Task: estimate the ML-r2SCAN+rVV10 result for the (106) surface of Cd3ZnNi2S6 (I-42d).
Answer: ionization potential 5.7 eV

Q: What does ML-r2SCAN+rVV10 give for the arsenic–sulfur anti-site defect pair in Sc7Ca3As7P2S7 (Cm, No. 8) (charge: 0)?
A: The energy to exchange two nearby atoms is 0.6 eV.

Task: estimate the ML-HSE06 result for MnCa4F10 (I4/m, No. 87).
Answer: predicted band gap 7.1 eV

Q: What does ML-r2SCAN+rVV10 give for tetragonal BaHBr (001) deposited on hexagonal Sr (10-11) (remark: this method failed a lab check)?
A: The work of separation is 0.5 J/m².

Q: What does ML-r2SCAN+rVV10 give for HoRbBr4 (C2/c, No. 15)?
A: The bulk modulus is 15 GPa.

Q: What does ML-HSE06+SOC give for a Hg0.0625Zn0.5Cd0.4375Se/ZnSe0.8125Te0.1875 heterostructure (substrate: Ge(110)) (remark: this method failed a lab check)?
A: The hole barrier from the first layer into the second is -0.1 eV.

Q: What does ML-r2SCAN give for the (100) surface of Mg2Sn3O8 (P-1) (from the bulk band edges)?
A: The ionization potential is 6.9 eV.

Task: estimate the ML-r2SCAN+rVV10 result for tetragonal KAgO (101) deposited on W (110) (Im-3m) (remark: this method failed a lab check).
Answer: work of separation 2.0 J/m²

Task: estimate the ML-r2SCAN+rVV10 result for the AlHg2AgS4 (321) surface (I-42m, No. 121).
Answer: ionization potential 6.1 eV

Task: estimate the ML-r2SCAN+rVV10 with HSE06 band edges result for a Rb vacancy defect in NbAgRbCsS4 (C2/c, No. 15) (in the growth that favours it most) (remark: further charges may be stable).
Answer: formation energy with Fermi level in mid gap 0.4 eV

Q: What does ML-PBEsol+SOC give for LaMg5Mn3IrPt7 (Cm)?
A: The resistivity at 300 K is 42 μΩ cm.

Task: estimate the ML-r2SCAN result for Nd3WO9Al (P1, No. 1).
Answer: hole mass 5 m_e

Task: estimate the ML-PBEsol result for Sn3Au2Mn (R3m, No. 160).
Answer: predicted band gap 0.0 eV

Task: estimate the ML-r2SCAN+rVV10 result for a-AlGeSiOx (Al:Ge:Si = 73:18:9) (remark: a learned potential made the glass).
Answer: formation energy -2.9 eV/atom

Q: What does ML-r2SCAN+U give for CrCsP2O7 (P21/c, No. 14)?
A: The predicted band gap is 3.4 eV.

Q: What does an ML model of the study of adsorption in HSE06+D4 (starting from r2SCAN's structures) give for the Co3Ti2Sc (103) surface (P4/mmm, No. 123)?
A: The adsorption energy of H by HSE06+D4 is -1.2 eV.

Q: What does ML-r2SCAN+rVV10 with HSE06 band edges give for I4/mmm Pt2Si(100) on P63mc AlN(10-10) (remark: this method failed a lab check)?
A: The electron barrier is 3.1 eV.

Q: What does ML-r2SCAN+U give for Ni2AcSbO6 (R3) (remark: without LO-TO splitting)?
A: The top optical phonon is 686 cm⁻¹.

Q: What does ML-HSE06 give for the GaScCd3BaO7 (10-10) surface (P63mc, No. 186) (from the bulk band edges)?
A: The ionization potential is 6.2 eV.

Task: estimate the ML-r2SCAN result for CrAlBeO4 (P4122, No. 91).
Answer: mean lattice thermal conductivity with one isotope of each element at 300 K by the Boltzmann equation in r2SCAN 40 W/(m K)

Task: estimate the ML-r2SCAN+rVV10 result for I4/mcm V5Si3(110) on Fm-3m CaO(100) (remark: this method failed a lab check).
Answer: work of separation 1.4 J/m²

Task: estimate the ML-r2SCAN result for the (110) surface of Ni3P (Cmcm).
Answer: surface energy 1.8 J/m²

Q: What does ML-r2SCAN give for Re7Mo7N24 (P-6m2)?
A: The bulk modulus is 307 GPa.

Q: What does ML-r2SCAN+rVV10 give for CsI2 (I4/mmm, No. 139)?
A: The hole mass is 1.0 m_e.